Values estimated by a neural network for known or invented materials (not simulated directly)

[ML-r²SCAN] Y3Al7Cr2Ga21Ge6 (Cm): predicted band gap = 0.0 eV